Values estimated by a neural network for possibly hypothetical materials (not calculations)

Task: estimate the ML-r2SCAN+rVV10 result for monolayer GaS on PdBi2.
Answer: unrelaxed work of adhesion 0.25 J m⁻²

Q: What does ML-r2SCAN+rVV10 give for monolayer PtSe2 on Hf(10-10)?
A: The unrelaxed work of adhesion is 4.55 J m⁻².

Task: estimate the ML-r2SCAN+rVV10 result for 1L HfSe2 supported on NiSi2 (110).
Answer: unrelaxed work of adhesion 0.36 J m⁻²

Task: estimate the ML-r2SCAN+rVV10 result for 1L WSSe (S side down) supported on TiTe2.
Answer: unrelaxed work of adhesion 0.27 J m⁻²

Q: What does ML-r2SCAN+rVV10 give for 1L HfSe2 supported on Ti3C2Cl2?
A: The unrelaxed work of adhesion is 0.24 J m⁻².

Q: What does ML-r2SCAN+rVV10 give for 1L phosphorene supported on TiSe2?
A: The unrelaxed work of adhesion is 0.29 J m⁻².

Task: estimate the ML-r2SCAN+rVV10 result for 1L MoSi2N4 supported on VTe2.
Answer: unrelaxed work of adhesion 0.29 J m⁻²

Q: What does ML-r2SCAN+rVV10 give for 1L Sb2Te3 supported on IrO2 (110)?
A: The unrelaxed work of adhesion is 1.44 J m⁻².